formula	symmetry	case	theory	remark	result
CaGeOS	Pbcm	-	ML-r2SCAN	-	electron effective mass 0.64 electron masses
CaBiInCl6	P-31c	-	ML-r²SCAN+rVV10	-	electron effective mass 1.16 electron masses
La7Al8Ge10	P4mm	-	ML-r²SCAN, quasi-harmonic to first order	-	mean linear thermal expansion at 300 K by r2SCAN 13.0 10⁻⁶/K
Hf4NiAl	P4/mcc	-	ML-r2SCAN	-	predicted band gap 0.00 eV
NaYbS2(10-14) surface	R-3m	-	ML-r²SCAN+rVV10	-	work function 5.20 eV
glassy Ge–Se–S (18 at.% Ge, 68 at.% Se and 14 at.% S)	-	-	ML-r²SCAN+D3	a learned potential made the glass	formation energy -0.07 eV/atom
Li2CrO2(011) surface	Immm	from the bulk band edges	ML-HSE06	-	ionization energy 3.67 eV
tantalum (Ta)	Im-3m	isolated Ni solute atom	ML-r2SCAN	-	heat of solution from its element 0.19 eV
TlRuF5	C2/c	-	ML-r2SCAN	-	predicted band gap 0.75 eV
MnVCl4	Imma	-	ML-r²SCAN+U	-	hole mass 13.5 m_e
glassy In–Ge–As–Se (11 at.% In, 8 at.% Ge, 58 at.% As and 23 at.% Se)	-	-	ML-r2SCAN	a learned potential made the glass	static dielectric constant 17.6
amorphous Sc60Ta33Ni7 oxide	-	-	ML-r²SCAN+rVV10	a learned potential made the glass	formation energy -3.43 eV/atom
HfNi7Si2	P-3m1	-	ML-r2SCAN	-	bulk modulus 206 GPa
RhGe on Si(110), with segregated As	-	-	ML-r²SCAN with HSE06 band edges	this method failed a lab check	electron barrier 0.41 eV
CsCdBr3	Pm-3m	(211) surface	ML-r2SCAN	-	ionization energy 6.90 eV
Ce(111) on WO3(001) (monoclinic tungsten trioxide structure)	-	-	ML-r²SCAN+rVV10	this method failed a lab check	work of separation 3.24 J/m²
Sr6Sc2Cu10Ni23	Aem2	-	ML-r2SCAN	-	bulk modulus 111 GPa
NbFeSi2	P21	-	ML-r²SCAN, quasi-harmonic to first order	-	mean linear thermal expansion at 300 K by r2SCAN 8.2 10⁻⁶/K
amorphous Ti67Ta33 oxide	-	-	ML-r²SCAN with HSE06's shift	a learned potential made the glass; this method failed a lab check	predicted Tauc gap 4.14 eV
Li3La9Mg6Ga4Sn4	Cmcm	-	ML-r2SCAN	-	predicted band gap 0.00 eV
Bi2Se2O5(SeO3)2	P2_1/c	-	ML-r2SCAN	-	mean lattice thermal conductivity with one isotope of each element at 300 K by the Boltzmann equation in r2SCAN 0.80 W/(m K)
Sr3MoO6(100) surface	P2_1/c	-	ML-r2SCAN	-	ionization energy 4.99 eV
BiOBr(001) (P4/nmm)/CaF2(111) (Fm-3m) stack	-	-	ML-r²SCAN+rVV10 with HSE06 band edges	-	valence offset (film less substrate) 1.79 eV
Mg4MnO5	I4/m	-	ML-HSE06	-	electronic permittivity 3.26
Ni3Si/6H-SiC(0001) Schottky contact	-	-	ML-r2SCAN	-	interface energy 1.54 J/m²
NbH2/InAlAs2(001) Schottky contact	-	-	ML-r²SCAN with HSE06 band edges	this method failed a lab check	electron barrier 0.47 eV
HfGe2O6	P-31m	-	ML-r²SCAN+rVV10	-	formation energy -2.54 eV per atom
HfSnGeS4	Pnma	(102) surface, from the bulk band edges	ML-HSE06	-	ionization energy 5.38 eV
Ca7Pd3	P6_3mc	-	ML-r2SCAN	-	phonon-limited resistivity at 300 K 35.1 μΩ cm
SrLi9Ca2P3O15	Cc	-	ML-r²SCANh	-	static dielectric constant 9.5
glassy As–Te–Se (56 at.% As, 9 at.% Te and 35 at.% Se)	-	-	an ML model of a learned potential	-	density 4.48 g/cm³
NaPdBr4	P2_1/c	-	ML-r²SCAN+rVV10	-	electron effective mass 1.74 electron masses